Machine-learning estimates, not calculations

{"compound": "β-gallium oxide", "space_group": "C2/m", "system": "carbon dopant on a gallium site next to a titanium dopant on a gallium site (CGa–TiGa)", "method": "surrogate HSE06", "E_b (C_Ga (q = +1) + Ti_Ga (q = +1) → (C_Ga-Ti_Ga) (q = +2), energy cost of separating the pair) [eV]": 0.07}
{"compound": "CuAu-I ordered In0.5Ga0.5As", "system": "cadmium dopant on a gallium site next to a magnesium dopant on a gallium site (CdGa–MgGa), ordered alloy phase", "method": "surrogate HSE06", "E_b (Cd_Ga (q = -1) + Mg_Ga (q = -1) + h⁺ → (Cd_Ga-Mg_Ga) (q = -1), energy cost of separating the pair) [eV]": -0.08}
{"compound": "wurtzite GaN", "space_group": "P63mc", "system": "Cd on Ga's site next to Mo on Ga's site", "method": "ML-estimated HSE06", "E_b (neutral pair from neutral constituents, energy cost of separating the pair) [eV]": 2.66}
{"compound": "germanium (Ge)", "system": "substitutional aluminum next to an interstitial copper atom (Al_Ge–Cu_i)", "method": "ML-HSE06", "E_b (E_F at the CBM, energy cost of separating the pair) [eV]": 0.42}
{"compound": "monoclinic ZrO2", "space_group": "P21/c", "system": "Ba on Zr's site next to W on Zr's site", "method": "ML-estimated HSE06", "E_b (Ba_Zr (q = -2) + W_Zr (q = +2) → (Ba_Zr-W_Zr) (q = 0), energy cost of separating the pair) [eV]": 1.21}
{"compound": "3C-silicon carbide", "system": "boron dopant on a carbon site next to an interstitial vanadium atom", "method": "surrogate HSE06", "E_b (neutral pair from neutral constituents, energy cost of separating the pair) [eV]": 2.52}
{"compound": "c-boron nitride", "system": "chlorine dopant on a nitrogen site next to an oxygen dopant on a nitrogen site (ClN–ON)", "method": "ML-predicted HSE06", "E_b (E_F at the CBM, energy cost of separating the pair) [eV]": 1.3}
{"compound": "aluminum nitride (AlN)", "system": "oxygen dopant on a nitrogen site next to an interstitial nickel atom (O_N–Ni_i)", "method": "ML-HSE06", "E_b (E_F at the VBM, energy cost of separating the pair) [eV]": -1.62}
{"compound": "monoclinic HfO2", "space_group": "P21/c", "system": "Y on Hf's site next to interstitial Hf", "method": "ML-predicted HSE06", "E_b (Y_Hf (q = -1) + Hf_i (q = +4) → (Y_Hf-Hf_i) (q = +3), energy cost of separating the pair) [eV]": 1.37}
{"compound": "rutile titanium dioxide", "space_group": "P42/mnm", "system": "indium dopant on a titanium site next to an interstitial chlorine atom (In_Ti–Cl_i)", "method": "surrogate HSE06", "E_b (neutral pair from neutral constituents, energy cost of separating the pair) [eV]": 1.97}
{"compound": "α-quartz silica", "space_group": "P3221", "system": "lutetium dopant on a silicon site next to an interstitial potassium atom (Lu_Si–K_i)", "method": "ML-HSE06", "E_b (Lu_Si (q = -1) + K_i (q = +1) → (Lu_Si-K_i) (q = 0), energy cost of separating the pair) [eV]": 1.41}
{"compound": "rhombohedral lanthanum aluminate", "system": "gallium dopant on a lanthanum site next to an antimony dopant on a lanthanum site (GaLa–SbLa)", "method": "ML-estimated HSE06", "E_b (Ga_La (q = +1) + Sb_La (q = +2) → (Ga_La-Sb_La) (q = +3), energy cost of separating the pair) [eV]": 0.16}
{"compound": "cadmium telluride (CdTe)", "system": "interstitial fluorine atom next to an interstitial oxygen atom (F_i–O_i)", "method": "ML-HSE06", "E_b (F_i (q = -1) + O_i (q = 0) → (F_i-O_i) (q = -1), energy cost of separating the pair) [eV]": 0.26}
{"compound": "IGZO (InGaZnO4)", "space_group": "P2/m", "system": "hafnium dopant on a zinc site next to an interstitial potassium atom (Hf_Zn–K_i), ordered alloy phase", "method": "surrogate HSE06", "E_b (Hf_Zn (q = +2) + K_i (q = +1) → (Hf_Zn-K_i) (q = +3), energy cost of separating the pair) [eV]": -0.59}
{"compound": "beta-silicon nitride", "system": "cadmium dopant on a silicon site next to an interstitial manganese atom (Cd_Si–Mn_i)", "method": "ML-HSE06", "E_b (E_F at the VBM, energy cost of separating the pair) [eV]": 2.14}
{"compound": "cubic Y2O3", "space_group": "Ia-3", "system": "Lu on Y's site next to Zn on Y's site", "method": "estimated HSE06", "E_b (Lu_Y (q = 0) + Zn_Y (q = +1) → (Lu_Y-Zn_Y) (q = +1), energy cost of separating the pair) [eV]": 0.24}
{"compound": "2H-MoS2", "space_group": "P63/mmc", "system": "As on Mo's site next to Se on S's site", "method": "ML-estimated HSE06", "E_b (neutral pair from neutral constituents, energy cost of separating the pair) [eV]": 0.02}
{"compound": "zinc-blende Si0.5Ge0.5", "system": "zinc dopant on a silicon site next to an interstitial fluorine atom (Zn_Si–F_i), ordered alloy phase", "method": "ML-predicted HSE06", "E_b (neutral pair from neutral constituents, energy cost of separating the pair) [eV]": 1.34}
{"compound": "carbon (C)", "space_group": "Fd-3m", "system": "substitutional boron next to substitutional bismuth (BC–BiC)", "method": "ML-estimated HSE06", "E_b (neutral pair from neutral constituents, energy cost of separating the pair) [eV]": 4.99}
{"compound": "cubic calcium fluoride", "system": "strontium dopant on a calcium site next to a zirconium dopant on a calcium site (SrCa–ZrCa)", "method": "ML-HSE06", "E_b (neutral pair from neutral constituents, energy cost of separating the pair) [eV]": 0.22}
{"compound": "diamond cubic Si", "space_group": "Fd-3m", "system": "interstitial O next to interstitial O", "method": "ML-HSE06", "E_b (neutral pair from neutral constituents, energy cost of separating the pair) [eV]": 0.64}
{"compound": "HfZrO4", "space_group": "Pc", "system": "Sr on Zr's site next to interstitial Zr, an ordered alloy", "method": "ML-predicted HSE06", "E_b (Sr_Zr (q = -2) + Zr_i (q = -2) → (Sr_Zr-Zr_i) (q = -4), energy cost of separating the pair) [eV]": 0.05}
{"compound": "sapphire (alumina)", "system": "zinc dopant on an aluminum site next to an interstitial nitrogen atom (Zn_Al–N_i)", "method": "surrogate HSE06", "E_b (E_F at the VBM, energy cost of separating the pair) [eV]": 0.4}
{"compound": "romarchite (tin monoxide)", "system": "indium dopant on a tin site next to an indium dopant on a tin site (InSn–InSn)", "method": "ML-HSE06", "E_b (neutral pair from neutral constituents, energy cost of separating the pair) [eV]": 0.05}